Estimates from a network trained on simulations for known or invented materials (not simulated directly).

Y3MgNi2 in P4/mmm by ML-r²SCAN => single-crystal elastic constant C12 40 GPa
NbRhIrCu in No. 216 by ML-r²SCAN => single-crystal elastic constant C12 233 GPa
Y2Ta4ZnSi3 in No. 115 by ML-r²SCAN => single-crystal elastic constant C12 131 GPa
AgPdAlO4 in No. 74 by ML-r²SCAN => single-crystal elastic constant C12 115 GPa